Estimates, from a fitted model

# ML-estimated static relative permittivity; ML-estimated energy gap [electron volts]; ML-estimated highest Γ-point phonon frequency [cm-1]; ML-estimated formation enthalpy [eV/atom]
O8 Ru3 Si1, 18 0.64 877 -1.5
O7 S1 Se1 V2, 7.9 1.98 1144 -1.8
S4 Sb2 Zn1 (Fd-3m), 30 1.70 342 -0.48
NaGa2NiClO7, 7.3 3.73 994 -1.4
K0.92Ag1.08MoO4, 7.9 3.40 885 -1.7
K2 O2 Zn1, 9 3.73 569 -1.6
Sr3ScTa3O12, 31 4.38 888 -3.4
Sr5Ta3.9Nb0.1O15, 35 4.32 902 -3.3
Cd0.97Mn0.03As2, 18 1.02 267 -0.09
Fe0.9Cr0.1Sc2S4, 13 1.67 388 -1.7
Ba4 Gd1 La3 O10, 27 4.74 583 -3.4
Sr0.3Mn0.7F2, 7.1 7.20 449 -3.3
Fe1 I2 O6 (P21), 11 2.37 856 -0.69
Pr2O2(CN2), 13 4.05 1880 -2.3
O8 Si2 Sn1 Sr2, 10 5.28 1022 -3.0
P-3m1 Ca3Nb2CoO9, 27 2.48 816 -3.0